Properties predicted by machine learning for real and hypothetical materials

InGaSb (93.75% In)–AlAsSb (25% Sb) heterointerface grown on InP(001) by ML-HSE06 + spin-orbit coupling => estimated energy gap of In0.9375Ga0.0625Sb 0.104 eV
UHBrCl [R3m] by ML-hybrid DFT (HSE06) => estimated smallest direct band-gap energy Eg,dir 2.43 eV
rhombohedral Eu2BN2Cl [R-3m] by ML-r2SCAN shifted to the HSE06 gap => estimated onset–gap separation (E_onset − E_gap) 0.195 eV
Tb2Co(SO4)2(TeO3)2 [P-1] by ML-r2SCAN+U => universal anisotropy index A^U 1.78
monoclinic AgMg3(CO3)4 [C2], calculated at 300 K by ML-DFT (r2SCAN) => c-axis phonon thermal conductivity kph 3.9 W/m·K
monoclinic ZrPdSeI2F4 [P2_1/c] by ML-r2SCAN+rVV10 => electron effective mass me* along the c direction 1.02 mₑ
MgMnMo2 [P4/mmm] by ML-DFT (r2SCAN) => resistivity scaling figure of merit ρλ for the best axis 10.3 ×10⁻¹⁶ Ω m²
NbMg2Ni2 [Im-3m] by ML-DFT (r2SCAN) => elastic modulus c44 68.0 GPa
monoclinic C9H8BrIOSe [P2_1], (10-2) slab, from the bulk band edges by ML-r2SCAN+rVV10 => conduction band minimum below the vacuum level 2.59 eV
Na5Zr2F13 [C2/m] by ML-DFT (r2SCAN) => ρ 3.43 g cm⁻³
Fe2Te2O5F2 [P-4] by ML-DFT (r2SCAN) => logarithmic volume derivative of the magnetic moment 0.03
Hf11Fe25Ge12 [P4/mmm] by ML-DFT (r2SCAN) => net magnetic moment μ 0.001 μ_B/atom
monoclinic Tm3Al7Zn4In4Sn6 [Cm] by ML-DFT (r2SCAN) => DFT+SOC formation energy -0.15 eV per atom
tetragonal Hf2Pt3Cu [P4mm] by ML-DFT (r2SCAN) => transport spin polarization Pt 1 %
monoclinic LaYTe4S2 [Cm] by ML-r2SCAN+rVV10 => B/G ratio 1.86
rhombohedral Y4SnTe3 [R-3m] by ML-DFT (r2SCAN) => N(EF) 0.369 per eV per atom